LaMg₄Ge₃(101) slab in P4/mmm by ML-GGA-PBEsol -> E_surf 0.92 J m-2